Machine-learning estimates, not calculations

Compound & Space group & Case & Theory & Remark & Result \\
\hline
monoclinic ZrO2 & - & N_O-V_Zr complex & ML-estimated HSE06 & - & binding energy of the +3 complex 5.71 eV \\
TiO2 & - & 0 state of Pd(i), rutile & ML-estimated r2SCAN & - & migration barrier 0.73 eV \\
BN & F-43m & Be on B's site next to interstitial vanadium (V, which isn't a vacancy) & surrogate HSE06 hybrid DFT & - & binding energy of the complex (energy released on pairing) for Fermi energy at the valence band edge 2.96 eV \\
wurtzite GaN & - & F substituting for N next to a Be atom at an interstitial site & ML-predicted HSE06 & - & charge-conserving binding energy for F_N(+2) + Be_i(+2) → F_N–Be_i(+4) -1.8 eV \\
YF3 & - & 0 state of interstitial Ta, orthorhombic & ML-r2SCAN & - & migration barrier 1.11 eV \\
bulk 2H-WS2 & - & first-neighbour pair formed by Mg on the W sublattice and the Mo-on-W substitution & ML-HSE06 & - & binding energy associated with Mg_W(-3) + Mo_W(0) → Mg_W–Mo_W(-3) -0.14 eV \\
zinc-blende SiGe & F-43m & N on Ge's site next to vanadium (V, which isn't a vacancy) on Ge's site, an ordered alloy & estimated HSE06 & - & pair binding energy (positive if bound) for neutral defects 1.09 eV \\
monoclinic HfO2 & P21/c & Cu on Hf's site next to In on Hf's site & ML-predicted HSE06 & shallow levels aren't counted & CBM-referenced depth of ε(0/-1) 4.77 eV \\
zinc-blende GaP & - & V_Ga-Cu_i pair & ML-estimated HSE06 & shallow levels aren't counted & thermodynamic +1/0 level above the valence band 0.02 eV \\
rhombohedral LaAlO3 & - & single Al vacancy next to substitutional K on the Al site & ML-estimated HSE06 & - & binding energy of the pair in charge state -3 1.39 eV \\
Si-I & - & Te at a Si site paired with a Mn interstitial & estimated HSE06 & - & fixed-charge binding energy (q = 0) 0.8 eV \\
hexagonal La2O3 & - & Sr_La-W_La pair & surrogate HSE06 & - & charge-conserving binding energy for Sr_La(-1) + W_La(-2) → Sr_La–W_La(-3) -0.09 eV \\